Machine-learning estimates, not calculations

Compound & Space group & System & Theory & Remark & Thermodynamic 0/-1 level above the valence band [eV] \\
\hline
monoclinic HfO2 & P21/c & complex of copper at a hafnium site and substitutional lanthanum on the hafnium sublattice & ML-HSE06 & shallow levels aren't counted & 0.93 \\